Estimates, from a fitted model

For each compound: ML-estimated energy gap [eV]; ML-estimated Young's modulus E [gigapascals]
Rb$_{3}$Eu$_{7}$Ga$_{2}$Se$_{2}$S$_{11}$ is 1.74 53
SrSnV$_{2}$O$_{8}$ is 2.78 85
Ba3SnS5 is 2.64 51
Li$_{3}$PS$_{2}$Se$_{2}$ (space group #31) is 3.02 32.4
Ag$_{0.01}$Tl$_{0.99}$BaPSe$_{4}$ is 2.17 27.8
Ba$_{3}$Tm$_{2}$(PS$_{4}$)$_{4}$ is 3.27 43.7
BaZnGeS$_{4}$ is 3.55 51
CsPrCdS$_{3}$ is 3.08 40.5
Sr0.1Ba0.9BiClS2 is 1.63 43.9
SrV$_{2}$Sb$_{2}$O$_{11}$ is 2.28 93
RbTiP$_{2}$O$_{7}$ is 3.39 111
CdBi$_{2}$Se$_{2}$I$_{2}$Br$_{2}$ is 1.71 28.0
K$_{0.97}$Rb$_{0.03}$InS$_{2}$ is 3.15 39.3
SrHgC$_{4}$O$_{4}$N$_{4}$ is 4.03 33.7
Ag$_{2}$Mo$_{3}$Se$_{3}$O$_{16}$ is 2.84 59
TlTm$_{2}$Cu$_{3}$Se$_{5}$ (space group #63) is 1.47 68
Cd$_{2}$C is 0.68 112
CsScTe$_{2}$ is 1.78 44.0
Ca$_{3}$B$_{2}$S$_{3.6}$O$_{2.4}$ is 4.10 63
Mg$_{0.1}$Pt$_{0.9}$C$_{4}$I$_{2}$N$_{4}$Cl$_{2}$ is 2.84 14.5
Sn$_{0.45}$In$_{0.55}$Te is 0.47 41.0
Ba$_{2}$ScTa$_{0.9}$Nb$_{0.1}$O$_{6}$ is 4.18 249
KHgAs$_{0.85}$P$_{0.15}$ is 0.25 41.8
Hf$_{0.99}$Co$_{0.01}$S$_{2}$ is 2.02 65
InCo4Cu0.85Ag0.15S8 is 0.57 107
Ca6Nd2Os3Pd3O21 is 0.44 153
NaGe$_{2.9}$Ga$_{0.1}$Si$_{3}$ is 0.88 85
Rb$_{2}$Cd$_{3}$GeSb$_{4}$ is 0.42 29.8
TaCu$_{2.85}$Ag$_{0.15}$S$_{4}$ is 2.78 57
Ba$_{2}$Sr$_{2}$Y$_{4}$O$_{10}$ is 4.96 150
Pb$_{0.97}$Ba$_{0.03}$WO$_{4}$ is 4.17 63
AlP$_{0.2}$As$_{0.8}$ is 2.14 109